formula; symmetry; functional; result
P63mc MoN(11-20) on Pm-3m AuZn(110); -; ML-r2SCAN+rVV10; contact potential difference Φ(MoN) − Φ(AuZn) -0.83 eV
C₁₂H₁₈Br₂N₂O₂; No. 2; ML-r2SCAN+rVV10 shifted to the HSE06 gap; birefringence Δn at 589 nm 0.31